Estimates, from a fitted model

For each compound: ML-estimated atomic volume [Å³]; ML-estimated heat of formation [eV per atom]
Ta2O2(Se2O5)(SeO3)2, 14.65 -1.68
Ca3Zr3TaCrF26, 14.79 -3.81
Ge2.4Si0.6Bi3O10.5, 14.43 -1.78
VH6GaF4N3, 9.17 -1.32
Ca4LuO(EuO3)3, 14.44 -3.46
AgGaV2O7, 12.85 -2.03
Na3TiF7 (P4/mbm), 13.17 -3.30
Gd2Ga2SnO8, 12.73 -2.82
monoclinic Li6GdClO4 (C2/c, monoclinic), 11.50 -2.48
Hg2SbCl3O2, 22.3 -0.95
VH6SeO8, 10.15 -1.21
LaPdRh, 19.19 -0.77
SbIrF6, 14.43 -1.85
ZnCs5C6O2F7, 19.82 -1.80
orthorhombic Na3Sb6IO10 (Pnma, orthorhombic), 18.42 -1.56
Dy6Tm2CdS13, 22.6 -2.18
TbSbTe, 27.7 -1.28
rhombohedral Ag4As2Ba (R-3m, rhombohedral), 21.9 -0.35
Ho2SnAs2H6S13, 20.1 -0.62
AgAuS4, 20.8 -0.07
BaBr2Ir2, 25.1 -1.11
KAsPO5, 14.34 -2.14
monoclinic FeC2N2F3 (C2/c, monoclinic), 13.75 -0.99
CaCu3S4Se12, 25.4 -0.28
C5H6Cl2HgI2Si2, 18.32 -0.25
tetragonal Li2Ti3La2O10 (I4/mmm, tetragonal), 11.73 -3.34
AlB0.4Na0.6H5C5Br6N, 19.69 -0.49
K2CrGeBi2O9, 16.48 -1.74
FeBe2H20N2O6F8, 8.73 -1.45
AgSiSN, 16.84 -0.52
K4Hg2PbBr4Cl8, 30.6 -1.36
Nb3Si3Ni2, 14.02 -0.71